Surrogate-model predictions

Formula, Symmetry, System, Functional, "Complex binding energy, As_Hf(-3) + Si_Hf(0) → As_Hf–Si_Hf(-3) [eV]"
HfO2, Pca21, nearest-neighbour pair of As at a site normally held by Hf and Si on the Hf sublattice, surrogate HSE06, 0.8